crystal & symmetry & system & method & remark & result \\
\hline
orthorhombic TiSi$_2$O$_6$ & Pmn2$_1$, #31 & neutral oxygen vacancy, O-rich regime & ML-r2SCAN & - & defect formation enthalpy ΔH$_f$ 5.41 eV \\
amorphous Si91Sr9 oxynitride with 72% N & - & - & ML-r2SCAN & a learned potential made the glass & static k value 8.3 \\
tetragonal AuPt$_3$MoFe$_{16}$Zr$_3$ & P$\bar{4}$m2, #115 & - & ML-r2SCAN & - & formation enthalpy -0.19 eV/atom \\
bilayer WS$_2$ (space group 160) & - & - & ML-r2SCAN+rVV10 & this method failed a lab check & energy per unit area required to separate the layers 0.344 J m-2 \\